Estimates, from a fitted model

Each compound, then its ML-estimated bandgap [eV]
KZn2NdBr2O3: 4.89
Mg₁.₂₂Cd₁.₇₈P₂: 1.33
CsMnCl₀.₂₈Br₂.₇₂: 4.39
Cs₂AgBi₀.₄₁Sb₀.₅₉Br₆: 2.14
ZrEuKO₄: 3.69
Cd₂BiNb₀.₉₈Ta₀.₀₂O₆: 2.87
HgSb₄O₇: 2.82
NbNdS₄: 1.57